# Values estimated by a neural network for real and hypothetical materials (not calculations)

1. Ir₂Si (010)/CaSnF₆ (011̄2) interface: ML-r2SCAN+rVV10 with HSE06 band edges (remark: this method failed a lab check) Schottky barrier height for electrons 1.72 eV
2. AuZn (100)/ZrSiO₄ (100) interface: ML-r2SCAN+rVV10 with HSE06 band edges (remark: this method failed a lab check) Schottky barrier height for electrons 1.53 eV
3. TbHg (100)/rhombohedral Al₂O₃ (0001) interface: ML-r2SCAN+rVV10 with HSE06 band edges (remark: this method failed a lab check; 4f levels left out) Schottky barrier height for electrons 2.62 eV
4. P21/c MoO2(10-1) on I-42d CuInTe2(110): ML-r2SCAN+rVV10 with HSE06 band edges (remark: this method failed a lab check) Schottky barrier height for electrons 0.54 eV
5. Cr (110)/SrO (100) interface: ML-r2SCAN+rVV10 with HSE06 band edges (remark: this method failed a lab check) Schottky barrier height for electrons 1.48 eV
6. NbTe₄ (100)/Pd₃P₂S₈ (0001) interface: ML-r2SCAN+rVV10 with HSE06 band edges (remark: this method failed a lab check) Schottky barrier height for electrons 0.60 eV
7. AuSn₄ (010)/CaS (100) interface: ML-r2SCAN+rVV10 with HSE06 band edges (remark: this method failed a lab check) Schottky barrier height for electrons 1.35 eV
8. Nb₅Si₃ (101)/YPO₄ (100) interface: ML-r2SCAN+rVV10 with HSE06 band edges (remark: this method failed a lab check) Schottky barrier height for electrons 2.81 eV
9. ZrW₂ (100)/TaBO₄ (110) interface: ML-r2SCAN+rVV10 with HSE06 band edges (remark: this method failed a lab check) Schottky barrier height for electrons 0.99 eV
10. Sr₂Nb₅O₉ (001)/LaGaO₃ (100) interface: ML-r2SCAN+rVV10 with HSE06 band edges (remark: this method failed a lab check) Schottky barrier height for electrons 1.36 eV
11. CoPt (101)/Rb₂HgO₂ (001) interface: ML-r2SCAN+rVV10 with HSE06 band edges (remark: this method failed a lab check) Schottky barrier height for electrons 2.69 eV
12. Au (111)/InSnAu (0001) (R3̄m) interface: ML-r2SCAN+rVV10 with HSE06 band edges (remark: this method failed a lab check) Schottky barrier height for electrons 0.42 eV
13. Fm-3m AcH2(111) on R-3m Bi2Se3(0001): ML-r2SCAN+rVV10 with HSE06 band edges (remark: this method failed a lab check) Schottky barrier height for electrons -0.85 eV
14. VN (100)/monoclinic HfO₂ (111̄) interface, coincidence cell 2: ML-r2SCAN+rVV10 with HSE06 band edges (remark: this method failed a lab check) Schottky barrier height for electrons 1.77 eV
15. P-3m1 ZrTe2(0001) on Fm-3m K2Te(111): ML-r2SCAN+rVV10 with HSE06 band edges (remark: this method failed a lab check) Schottky barrier height for electrons 2.50 eV
16. Ti₂AlN (0001)/trigonal La₂O₃ (011̄1) interface: ML-r2SCAN+rVV10 with HSE06 band edges (remark: this method failed a lab check) Schottky barrier height for electrons 0.84 eV
17. Ag (100)/YTaO₄ (111̄) interface: ML-r2SCAN+rVV10 with HSE06 band edges (remark: this method failed a lab check) Schottky barrier height for electrons 1.39 eV
18. Ti₃B₄ (001)/CdZnTe₂ (100) [zincblende (110)] interface: ML-r2SCAN+rVV10 with HSE06 band edges (remark: this method failed a lab check) Schottky barrier height for electrons 0.36 eV
19. Ru₂Si (001)/SiC (110) (F4̄3m) interface: ML-r2SCAN+rVV10 with HSE06 band edges (remark: this method failed a lab check) Schottky barrier height for electrons 0.66 eV
20. P63/mmc Ti2GaN(0001) on Fm-3m Xe(111): ML-r2SCAN+rVV10 with HSE06 band edges (remark: this method failed a lab check) Schottky barrier height for electrons 3.31 eV
21. Bi₂Ir₂O₇ (100)/Si (100) interface: ML-r2SCAN+rVV10 with HSE06 band edges (remark: this method failed a lab check) Schottky barrier height for electrons 0.63 eV
22. MnAs (101̄0)/CdF₂ (111) interface: ML-r2SCAN+rVV10 with HSE06 band edges (remark: this method failed a lab check) Schottky barrier height for electrons 0.43 eV
23. In (110)/cubic C (100) interface: ML-r2SCAN+rVV10 with HSE06 band edges (remark: this method failed a lab check) Schottky barrier height for electrons 4.35 eV
24. MnAl (001)/NaScO₂ (101̄4) interface, coincidence cell 2: ML-r2SCAN+rVV10 with HSE06 band edges (remark: this method failed a lab check) Schottky barrier height for electrons 1.50 eV